Output of a DFT surrogate for possibly hypothetical materials (not calculations)

BaSr3Ta8O24 (P21)
functional: ML-r2SCAN+rVV10 shifted to the HSE06 gap
onset of direct absorption at 10 per μm: 5.33 eV

tetragonal FeAgGeO4 (I-4, tetragonal)
functional: ML-PBEsol+U
electronic polarisability: 12.8 Å³ per formula unit

monoclinic MoNi3In2K4P3 (C2/m, monoclinic)
functional: ML-r2SCAN+rVV10
lowest plasma frequency: 0.51 eV

tetragonal Pd2CaSb2 (I4/mmm, tetragonal)
functional: ML-r2SCAN meta-GGA
Debye temperature: 189 K

Ca4Pd (P21)
functional: ML-r2SCAN meta-GGA
lowest plasma frequency: 2.28 eV

orthorhombic PtCa4 (Pmma, orthorhombic)
functional: ML-r2SCAN+rVV10
states at the Fermi level: 0.641 per eV per atom

CdSnN2 (Pna21)
functional: ML-r2SCAN meta-GGA
mean longitudinal polar phonon: 66.8 meV

triclinic GaV2K7PoO12 (P-1, triclinic)
functional: ML-r2SCAN+SOC
valence spin splitting: 0.00 meV

orthorhombic Mo7ScLuSm7O34 (Pbcn, orthorhombic)
functional: ML-r2SCAN+U
transverse sound speed: 2.66 km/s

La3Ni4P4O2 (I4/mmm)
functional: ML-DFT (PBEsol)
volume: 15.9 Å³/atom

trigonal Ni2Ga3Mn3Sr2 (P-3m1, trigonal)
functional: ML-r2SCAN meta-GGA
largest atomic moment: 3.9 μB

Pm-3n V3Ge (110)/P6_3mc AlN (10-10) stack
functional: ML-r2SCAN+rVV10
shortest distance across: 1.96 Å